Surrogate-model predictions

{"formula": "P6₃/mmc Ru₂B₃(101̄0)/Fm3̄m GeTe(110) interface", "xc": "ML-estimated r2SCAN+rVV10", "remark": "this method failed a lab check: work of separation", "work of separation [J/m²]": 1.78}
{"formula": "P4/mmm CoPt(001)/Pbam PbZrO₃(001) interface", "xc": "ML-estimated r2SCAN+rVV10", "remark": "this method failed a lab check: work of separation", "work of separation [J/m²]": 1.43}
{"formula": "CuAu(101) on Sn-ended CaSnO3(010) (orthorhombic perovskite structure)", "xc": "ML-estimated r2SCAN+rVV10", "remark": "this method failed a lab check: a work of adhesion's change between two substrates", "work of separation [J/m²]": 1.41}
{"formula": "P4/mmm MnIr(110) on P213 PtAl(111)", "xc": "ML-estimated r2SCAN+rVV10", "work of separation [J/m²]": 3.96}
{"formula": "Fm3̄m CaF₂(111)/Cmcm BaPdS₂(110) interface", "xc": "ML-estimated r2SCAN+rVV10", "work of separation [J/m²]": 0.37}
{"formula": "Pm3̄m Ti₃InN(111)/Fm3̄m Co₂MnSi(111) interface", "xc": "ML-estimated r2SCAN+rVV10", "work of separation [J/m²]": 4.33}
{"formula": "Cmcm SrSn(010)/F4̄3m ZnSe(110) interface", "xc": "ML-estimated r2SCAN+rVV10", "remark": "this method failed a lab check: work of separation", "work of separation [J/m²]": 0.64}
{"formula": "NiAl(110)–PtSi(111) interface", "xc": "ML-estimated r2SCAN+rVV10", "remark": "this method has passed no lab check, and failed one on pairs that react", "work of separation [J/m²]": 2.84}